Compound, Space group, Case, Theory, Formation enthalpy [eV]
V-Mn-Os compound V4Mn3Os, Pmmm, "neutral Mn vacancy (Vac_Mn), manganese-rich environment", ML-DFT-r2SCAN, 2.49
MgSc8AlNi5Pt5, P2/m, "neutral Mg vacancy (V_Mg), magnesium-rich environment", ML-DFT-r2SCAN, 1.43
CoNpS3 (cobalt neptunium sulfide), Pnma, "neutral S vacancy (V_S), sulfur-rich environment", ML-DFT-r2SCAN, 2.23
TiVYCu, P-6m2, "neutral Cu vacancy, Cu-rich", ML-DFT-PBEsol, 1.25
Sr2TaWO6 (strontium tantalum tungsten oxide), I4/m, "neutral O vacancy (V_O), oxygen-rich environment", ML-DFT-r2SCAN, 6.16
Pr-Cu-Sn-Pd compound PrCu5SnPd3, P63/mmc, "neutral Pr vacancy (V_Pr), praseodymium-rich environment", ML-DFT-r2SCAN, 3.69
LiBaMnS3, P21/m, "neutral S vacancy, S-rich", ML-DFT-r2SCAN, 1.24
Nb2SiBAs2, P-4m2, "neutral As vacancy, As-rich", ML-DFT-r2SCAN, 2.29
Pt31GeS32, Amm2, "neutral S vacancy, S-rich", ML-r²SCAN+rVV10, 2.98
CaMg7Al4Ag4Se16, P21, "neutral Al vacancy, Al-rich", ML-r²SCAN+rVV10, 5.08
Cu2ZnHfS4 (copper zinc hafnium sulfide), I-42m, "neutral Cu vacancy (V_Cu), copper-rich environment", ML-r²SCAN+rVV10, 0.54
Sr2As2O7, P-1, "neutral As vacancy (V_As), arsenic-rich environment", ML-DFT-r2SCAN, 7.91